Learned estimates of DFT results for possibly hypothetical materials (not first-principles results)

formula & space group & system & functional & remark & result \\
\hline
ordered Mg0.5Zn0.5O & P3_121 & point defect Cs_Mg, under the most favorable growth conditions for the defect & ML-r2SCAN with HSE06 band edges & further charges may be stable & formation energy with Fermi level in mid gap 3.61 eV \\
ordered AlAs0.5P0.5 & P-4m2 & point defect H_i & an ML model of the study of a defect (r2SCAN+rVV10, against HSE06's band edges) & further charges may be stable & defect's formation energy in mid-gap, under the growth that favours it 1.88 eV \\